* YGa₂/Si(001) Schottky junction: ML-r2SCAN with HSE06 band edges (remark: this method failed a lab check) electron Schottky barrier 0.19 eV
* amorphous Ge43Te42In15: ML-r2SCAN with HSE06's shift (remark: a learned potential made the glass; this method failed a lab check) estimated Tauc gap energy ET 0.29 eV
* Ba₂Cu₃Ru₁₀O₂₅ (C2/m): ML-DFT (r2SCAN) bulk modulus B 171 GPa
* Mg6Cu4Ge15O40 (P63mc), Li on Mg's site, in the growth that favours it most: ML-r2SCAN with HSE06 band edges (remark: further charges may be stable) energy of defect formation with the Fermi level at the gap centre 0.68 eV
* CsRbLiTaTe₄ (I4̄2m): ML-r2SCAN+rVV10 effective mass of a hole (m*h) 0.90 m_e
* CaSc₂Mn₁₂Tc₂Ge₁₄ (R3̄m): ML-DFT (r2SCAN) shear modulus G 73 GPa
* Mg2O(CN2) (R-3m): ML-r2SCAN+rVV10 conduction-band effective mass 0.94 m_e
* Ag3Sc3HfTe8 (R-3m), Cl on Te's site: ML-r2SCAN+rVV10 with HSE06 band edges (remark: further charges may be stable) (+1/0) thermodynamic transition level above the valence band edge 0.70 eV